* Nd4Ni4In (Immm): ML-DFT-r2SCAN elastic modulus 52 GPa
* Sr2TiPd3Sb4 (P-4m2, #115): ML-DFT-r2SCAN elastic modulus 67 GPa
* OsTe2 (Pa-3, #205): ML-r2SCAN+rVV10 elastic modulus 243 GPa
* Ca20Ir7Rh (C2/c, #15): ML-DFT-r2SCAN elastic modulus 45.5 GPa